Approximate values from a learned model for possibly hypothetical materials (not calculations):

Q: What does ML-HSE06 give for Li2ZnSiSe4 [I-4]?
A: The predicted electronic band gap is 3.60 eV.